Estimates, from a fitted model

Table. ML-estimated shear modulus G [GPa].
Fe0.88Ni0.12 | 68
MnFeCu2 | 52
PrMnGe3 | 49.0
Sn3Te3Se8 | 15.2
MgSc4Co | 29.9
LaAl0.15Ni4.85 | 61
LaTiBO5 | 62
NaP7 | 15.7
SiGaNi6C4 | 67
YB5 | 88
In4HgAs4Se | 24.5
CaKF3 | 28.1
Na4Si6MoSe2O21 | 28.8
HoNi4Au | 67
PNbO4 | 44.3
Cd2Ge (Fm-3m, no. 225) | 25.5
Rh2FePb | 47.9
Mg0.25Ba0.75YFeCuO4.95 | 65
TmB2Pd2C | 64
Ce3Al4N6 | 96
Sr3FeSO7 | 34.7
Cs4In3Hg2I9Cl8 | 5.6
RbKS | 9.0
Mo2SiB | 148
TiW2 | 101
Nd2Al3Pt10 | 67
LuMn6Pb6 | 31.1
Sc2Fe3Si3O12 | 70
Ti4AlAu3 | 56
CsMgF3 | 26.6
Cs2CrH12Se2O14 | 9.5
KFe1.97Co0.03As2 | 22.5